Surrogate-model predictions for real and hypothetical materials (not calculations)

Crystal & Space group & Case & Method & Remark & Result \\
\hline
Sr2MgTeO6 & C2/m & Bi on O's site & ML-r2SCAN with HSE06 band edges & further charges may be stable & transition level above valence band (0/-1) 3.30 eV \\
GaIr$_5$Zr$_2$ & #55 & - & ML-r2SCAN & - & formation energy -0.86 eV/atom \\
Ba$_{0.5}$Pb$_{0.5}$Ti$_{0.75}$Ge$_{0.25}$O$_3$/La$_{0.5}$Bi$_{0.5}$ScO$_3$ interface on PbTiO$_3$(001) & - & - & an ML model of a dielectric-dependent hybrid + SOC & this method failed a lab check & hole barrier from the first layer into the second -0.24 eV \\
Zr$_3$Fe & #221 & - & ML-r2SCAN, quasi-harmonic to first order & - & mean linear thermal expansion at 300 K by r2SCAN 8.3 10⁻⁶/K \\
Zn3BeTe4 & P-43m & - & ML-HSEsol & without LO-TO splitting & highest zone-center phonon frequency 426 cm-1 \\
4H-SiC with an amorphous Pr$_{0.8}$B$_{0.2}$O$_{1.5}$ overlayer & - & - & ML-r2SCAN with hybrid band edges & a learned potential made the glass; this method failed a lab check; 4f levels left out & electron barrier 0.31 eV \\
In$_5$CrTi$_6$Ta$_{22}$C$_{14}$ & #8 & - & ML-PBEsol & - & shear modulus 114 GPa \\
Mo$_4$O$_3$N & #223 & - & ML-r2SCAN & - & bulk modulus 289 GPa \\
Tc2RhZn & P4/mmm & - & ML-r2SCAN & - & plasma frequency 6.09 eV \\
TiN(001)/BaWO$_4$(101) stack & - & - & ML-r2SCAN+rVV10 & this method failed a lab check & work of separation 0.60 J/m² \\
VPt/AlP(001) stack & - & - & ML-r2SCAN & - & interface energy 0.83 J/m² \\
SnPt$_2$Mg$_6$ & #71 & - & ML-r2SCAN & - & formation energy -0.53 eV/atom \\
Ir(111)/Zr-terminated Zr$_2$SnC(0001) stack & - & - & ML-r2SCAN+rVV10 & this method failed a lab check & work of separation 5.80 J/m² \\
WMn$_2$NiO$_6$ & #146 & Mn–Ni antisite pair, charge: 0 & ML-r2SCAN+U & - & energy to exchange two nearby atoms 0.68 eV \\
IrAlHgO$_4$ & #74 & - & ML-r2SCAN & - & bulk modulus 180 GPa \\
a-Fe$_{82}$Ni$_9$Ge$_9$ & - & - & ML-r2SCAN & a learned potential made the glass & density 7.78 g/cm³ \\